Task: estimate the ML-r2SCAN meta-GGA result for a-SiO2/(Sr,V)Ox/a-HfO2 (Sr:V = 75:25 in the interlayer) (remark: a learned potential made the glass; this method failed a lab check; the HfO2 is largely crystalline).
Answer: change in threshold voltage -0.917 V

Q: What does ML-r2SCAN meta-GGA give for a-SiO2/(Al,Ge)Ox/a-HfO2 (Al:Ge = 75:25 in the interlayer) (remark: a learned potential made the glass; this method failed a lab check; the HfO2 is largely crystalline)?
A: The change in threshold voltage is 0.176 V.

Task: estimate the ML-r2SCAN meta-GGA result for a-SiO2/(Ag,Mg)Ox/a-HfO2 (Ag:Mg = 75:25 in the interlayer) (remark: a learned potential made the glass; this method failed a lab check; the HfO2 is largely crystalline).
Answer: change in threshold voltage -0.859 V

Task: estimate the ML-r2SCAN meta-GGA result for a-SiO2/(Ge,Ga)Ox/a-HfO2 (Ge:Ga = 75:25 in the interlayer) (remark: a learned potential made the glass; this method failed a lab check; the HfO2 is largely crystalline).
Answer: change in threshold voltage -0.006 V

Task: estimate the ML-r2SCAN meta-GGA result for amorphous SiO2/HfO2 with an oxide layer of 75% Ce and 25% Tc (remark: a learned potential made the glass; this method failed a lab check; the HfO2 is largely crystalline).
Answer: change in threshold voltage -0.452 V

Q: What does ML-r2SCAN meta-GGA give for a-SiO2/(Ce,La)Ox/a-HfO2 (Ce:La = 50:50 in the interlayer) (remark: a learned potential made the glass; this method failed a lab check; the HfO2 is largely crystalline)?
A: The change in threshold voltage is -0.541 V.

Q: What does ML-r2SCAN meta-GGA give for the amorphous SiO2/HfO2 interface with 10.9×10¹⁴ strontium atoms per cm² added as an oxide layer (remark: a learned potential made the glass; this method failed a lab check; the HfO2 is largely crystalline)?
A: The change in threshold voltage is -1.148 V.

Q: What does ML-r2SCAN meta-GGA give for a-SiO2/(Yb,Ti)Ox/a-HfO2 (Yb:Ti = 50:50 in the interlayer) (remark: a learned potential made the glass; this method failed a lab check; the HfO2 is largely crystalline)?
A: The change in threshold voltage is -0.092 V.

Task: estimate the ML-r2SCAN meta-GGA result for a-SiO2/(Ta,La)Ox/a-HfO2 (Ta:La = 75:25 in the interlayer) (remark: a learned potential made the glass; this method failed a lab check; the HfO2 is largely crystalline).
Answer: change in threshold voltage -0.264 V

Task: estimate the ML-r2SCAN meta-GGA result for a-SiO2/(Ta,Sm)Ox/a-HfO2 (Ta:Sm = 50:50 in the interlayer) (remark: a learned potential made the glass; this method failed a lab check; the HfO2 is largely crystalline).
Answer: change in threshold voltage -0.245 V

Q: What does ML-r2SCAN meta-GGA give for a-SiO2/(Ce,U)Ox/a-HfO2 (Ce:U = 50:50 in the interlayer) (remark: a learned potential made the glass; this method failed a lab check; the HfO2 is largely crystalline)?
A: The change in threshold voltage is -0.389 V.

Task: estimate the ML-r2SCAN meta-GGA result for a-SiO2/(Ti,La)Ox/a-HfO2 (Ti:La = 75:25 in the interlayer) (remark: a learned potential made the glass; this method failed a lab check; the HfO2 is largely crystalline).
Answer: change in threshold voltage -0.219 V

Task: estimate the ML-r2SCAN meta-GGA result for amorphous SiO2/HfO2 with an oxide layer of 75% Sr and 25% Th (remark: a learned potential made the glass; this method failed a lab check; the HfO2 is largely crystalline).
Answer: change in threshold voltage -0.984 V

Q: What does ML-r2SCAN meta-GGA give for a-SiO2/(P,V)Ox/a-HfO2 (P:V = 50:50 in the interlayer) (remark: a learned potential made the glass; this method failed a lab check; the HfO2 is largely crystalline)?
A: The change in threshold voltage is -0.387 V.

Q: What does ML-r2SCAN meta-GGA give for a-SiO2/(Ta,Ac)Ox/a-HfO2 (Ta:Ac = 75:25 in the interlayer) (remark: a learned potential made the glass; this method failed a lab check; the HfO2 is largely crystalline)?
A: The change in threshold voltage is -0.271 V.

Task: estimate the ML-r2SCAN meta-GGA result for amorphous SiO2/HfO2 with an oxide layer of 75% Nb and 25% Pr (remark: a learned potential made the glass; this method failed a lab check; the HfO2 is largely crystalline).
Answer: change in threshold voltage -0.256 V

Q: What does ML-r2SCAN meta-GGA give for amorphous SiO2/HfO2 with an oxide layer of 75% W and 25% Li (remark: a learned potential made the glass; this method failed a lab check; the HfO2 is largely crystalline)?
A: The change in threshold voltage is -0.494 V.

Q: What does ML-r2SCAN meta-GGA give for a-SiO2/(Ba,Tl)Ox/a-HfO2 (Ba:Tl = 75:25 in the interlayer) (remark: a learned potential made the glass; this method failed a lab check; the HfO2 is largely crystalline)?
A: The change in threshold voltage is -1.325 V.

Task: estimate the ML-r2SCAN meta-GGA result for a-SiO2/(Mo,Yb)Ox/a-HfO2 (Mo:Yb = 75:25 in the interlayer) (remark: a learned potential made the glass; this method failed a lab check; the HfO2 is largely crystalline).
Answer: change in threshold voltage -0.181 V

Task: estimate the ML-r2SCAN meta-GGA result for amorphous SiO2/HfO2 with an oxide layer of 50% Lu and 50% Th (remark: a learned potential made the glass; this method failed a lab check; the HfO2 is largely crystalline).
Answer: change in threshold voltage -0.285 V

Q: What does ML-r2SCAN meta-GGA give for a-SiO2/ScO_x/a-HfO2 (remark: a learned potential made the glass; this method failed a lab check; the HfO2 is largely crystalline)?
A: The change in threshold voltage is -0.118 V.

Q: What does ML-r2SCAN meta-GGA give for a-SiO2/(Ga,In)Ox/a-HfO2 (Ga:In = 50:50 in the interlayer) (remark: a learned potential made the glass; this method failed a lab check; the HfO2 is largely crystalline)?
A: The change in threshold voltage is -0.037 V.

Q: What does ML-r2SCAN meta-GGA give for amorphous SiO2/HfO2 with an oxide layer of 75% Y and 25% Tl (remark: a learned potential made the glass; this method failed a lab check; the HfO2 is largely crystalline)?
A: The change in threshold voltage is -0.619 V.

Task: estimate the ML-r2SCAN meta-GGA result for amorphous SiO2/HfO2 with an oxide layer of 50% Mg and 50% Lu, at 10.9×10¹⁴ cations/cm² (remark: a learned potential made the glass; this method failed a lab check; the HfO2 is largely crystalline).
Answer: change in threshold voltage -0.283 V